Estimated by a model fitted to DFT

Compound & Space group & Case & Theory & Remark & Result \\
\hline
monoclinic HfO2 & P21/c & Al on Hf's site next to Re on Hf's site & ML-estimated hybrid DFT (HSE06) & - & association energy (> 0 is attractive) for neutral defects 3.22 eV \\
zinc-blende CdTe & #216 & migration of the Ge_Cd–Vac_Cd pair, neutral & ML-predicted hybrid DFT (HSE06) & - & migration barrier 1.68 eV \\
rhombohedral AlLaO3 & - & complex of a Mn dopant on an Al site and a Mn dopant on an Al site (MnAl–MnAl) & ML-hybrid DFT (HSE06) & - & association energy (> 0 is attractive) for Mn_Al⁰ + Mn_Al⁰ -> (Mn_Al–Mn_Al)⁰ 0.4 eV \\
4H-CSi & - & complex of a Bi dopant on a Si site and a native C interstitial (Bi_Si–C_i) & ML-estimated hybrid DFT (HSE06) & - & association energy (> 0 is attractive) for neutral defects 0.94 eV \\
zinc-blende InP & #216 & complex of an Ag dopant on an In site and a Si dopant on an In site (AgIn–SiIn) & ML-hybrid DFT (HSE06) & - & association energy (> 0 is attractive) for Fermi level at the valence band maximum 0.25 eV \\
ZrO2 & P21/c & B migration by the interstitial mechanism, monoclinic, charge -1 & ML-DFT (r2SCAN) & - & migration barrier 1.75 eV \\
HfSiO4 & I41/amd & Zr on Si's site next to interstitial H & ML-estimated hybrid DFT (HSE06) & shallow levels aren't counted & trap level E_t − E_v (+1/−1) 4.54 eV \\
diamond-cubic Ge & Fd-3m & K on Ge's site next to interstitial Cu & estimated hybrid DFT (HSE06) & shallow levels aren't counted & trap depth E_c − E_t (0/−1) 0.26 eV \\
AlN & P63mc & vanadium migration by the interstitial mechanism, wurtzite, charge +1 & ML-hybrid DFT (HSE06) & - & migration barrier 2.26 eV \\
beta-Ga2O3 & #12 & complex of Co in an interstitial position and Mn in an interstitial position (Co_i–Mn_i) & ML-predicted hybrid DFT (HSE06) & - & association energy (> 0 is attractive) for Co_i⁺¹ + Mn_i⁺² -> (Co_i–Mn_i)⁺³ -0.64 eV \\
antiferrodistortive O3SrTi & - & complex of a Fe dopant on a Ti site and a La dopant on a Sr site (FeTi–LaSr) & ML-predicted hybrid DFT (HSE06) & shallow levels aren't counted & trap depth E_c − E_t (0/−1) 0.29 eV \\
B4 OZn & - & complex of a Ga dopant on a Zn site and Zn on the O site (GaZn–ZnO) & surrogate hybrid DFT (HSE06) & shallow levels aren't counted & trap level E_t − E_v (+5/+3) 0.54 eV \\
GaInO4Zn & #10 & complex of a Cd dopant on an In site and a Zn vacancy defect (CdIn–VZn), ordered alloy phase & surrogate hybrid DFT (HSE06) & - & association energy (> 0 is attractive) for Fermi level at the valence band maximum 0.52 eV \\
anatase (O2Ti) & - & complex of a Cl dopant on an O site and Li in an interstitial position (Cl_O–Li_i) & surrogate hybrid DFT (HSE06) & - & association energy (> 0 is attractive) for Fermi level in the middle of the gap -0.11 eV \\
zinc-blende SZn & #216 & interstitial Ni (Ni_i) diffusion, +2 charge state & surrogate DFT (r2SCAN) & - & migration barrier 0.8 eV \\
zinc-blende BN & - & complex of a Nb dopant on a B site and C in an interstitial position (Nb_B–C_i) & ML-estimated hybrid DFT (HSE06) & shallow levels aren't counted & trap level E_t − E_v (+1/0) 2.89 eV \\
zinc-blende AlAs & #216 & complex of a Sc dopant on an Al site and a Si dopant on an Al site (ScAl–SiAl) & estimated hybrid DFT (HSE06) & - & association energy (> 0 is attractive) for Sc_Al⁰ + Si_Al⁺¹ -> (Sc_Al–Si_Al)⁺¹ 0.05 eV \\
c-Si & - & complex of Sb on a lattice site and vanadium in an interstitial position & surrogate hybrid DFT (HSE06) & - & association energy (> 0 is attractive) for neutral defects 0.34 eV \\
α-Al2O3 & - & complex of an In dopant on an Al site and C in an interstitial position (In_Al–C_i) & surrogate hybrid DFT (HSE06) & shallow levels aren't counted & trap level E_t − E_v (−2/−3) 8.06 eV \\
argutite (GeO2) & - & complex of a Mn dopant on a Ge site and Cu in an interstitial position (Mn_Ge–Cu_i) & ML-hybrid DFT (HSE06) & - & association energy (> 0 is attractive) for Mn_Ge⁺¹ + Cu_i⁺² -> (Mn_Ge–Cu_i)⁺³ -0.3 eV \\
wurtzite GaN & #186 & complex of an O dopant on a N site and a native Ga interstitial (O_N–Ga_i) & ML-predicted hybrid DFT (HSE06) & - & association energy (> 0 is attractive) for O_N⁺¹ + Ga_i⁺¹ -> (O_N–Ga_i)⁺² -0.3 eV \\
GaP & F-43m & Na migration by the interstitial mechanism, zinc-blende, charge +1 & ML-predicted DFT (r2SCAN) & - & migration barrier 1 eV \\
CuAu-I ordered As2GaIn & #115 & complex of a P dopant on an In site and O in an interstitial position (P_In–O_i), ordered alloy phase & estimated hybrid DFT (HSE06) & shallow levels aren't counted & trap level E_t − E_v (+2/0) 0.45 eV \\
β-N4Si3 & #176 & interstitial Lu (Lu_i) diffusion, +3 charge state & ML-hybrid DFT (HSE06) & - & migration barrier 0.35 eV \\